Surrogate-model predictions for real and hypothetical materials.

ML-r²SCAN run on calcium lanthanum zirconium selenide (CaLa2ZrSe6) (space group R3m, rhombohedral) finished: effective d33 along the optimum direction = 6.4 pC/N
ML-HSE run on rubidium beryllium hydride (RbBeH3) (space group P2_1/c, monoclinic), (112) surface plane, from the bulk band edges finished: E_vac − E_CBM = 0.46 eV
ML-r²SCAN+rVV10 run on SiC(100) (F-43m) on top of Pb2OClF(010) finished: interface dipole potential = 1.10 eV
ML-r²SCAN run on Ti6Al3VAgAu5 (space group P4/mmm) finished: reflectance at the dip = 48.0 %
ML-r²SCAN+rVV10 run on BMg3S3Te (space group P2_13, cubic) finished: first-moment Debye temperature = 502 K
ML-r²SCAN run on magnesium rhodium sulfide (Mg3Rh2S6) (space group P2/m, monoclinic) finished: highest polar LO phonon frequency = 401 cm^-1
ML-r²SCAN run on As2C2Ta3V (space group P3m1, trigonal) finished: imaginary part of the interband dielectric function at 1.25 eV = 32.1
ML-r²SCAN run on potassium praseodymium neodymium selenide (K4PrNd3Se8) (space group P-1, triclinic), temperature: 300 K finished: percentage of the inverse lifetime of heat-carrying phonons due to four-phonon collisions = 7.7
ML-r²SCAN+U shifted to the HSE06 gap run on BaMg2O6Te (space group R3, rhombohedral) finished: optical birefringence (λ → ∞) = 0.0170
ML-r²SCAN run on strontium rhodium germanide (SrRhGe3) (space group P4/nmm, tetragonal) finished: Fermi-level density of states = 0.384 per eV per atom
ML-r²SCAN run on LaSc3Al4 intermetallic (space group Pmma, orthorhombic), neutral vacancy on the Sc sublattice, Sc-rich finished: energy of formation with atoms fixed at their unrelaxed positions = 1.94 eV
ML-r²SCAN run on Al2Ga3NiScY2 (space group Amm2, orthorhombic) finished: imaginary part of the interband dielectric function at 0.75 eV = 29.4
ML-HSE run on AsCs2KTe2Th (space group C2/m, monoclinic) finished: predicted Eg (with SOC) = 1.85 eV
ML-r²SCAN run on iron iridium nitride (Fe3IrN) (space group Pm-3m, cubic) finished: imaginary part of the interband dielectric function at 2 eV = 20.7
ML-r²SCAN + spin-orbit coupling run on Li2ZnGeO4 (lithium zinc germanate) (space group Pmn2_1, orthorhombic) finished: CB spin splitting = 0.0 meV
ML-r²SCAN run on calcium lanthanum europium antimonide (Ca3LaEuSb4) (space group P-6, hexagonal) finished: absolute spin polarisation at the Fermi level = 30.0 %